Predictions of a model fitted to DFT for materials that may not exist (not first-principles results).

ML-DFT-r2SCAN run on a-Ta-N-C (30 at.% N and 11 at.% C, balance Ta, ρ = 2.552 g/cm³) (remark: a learned potential made the glass) finished: static dielectric constant ε0 = 17.3
ML-DFT-r2SCAN run on amorphous tin indium aluminum silicon oxide (Sn0.48In0.21Al0.21Si0.1O1.79) (remark: a learned potential made the glass) finished: static dielectric constant ε0 = 12.7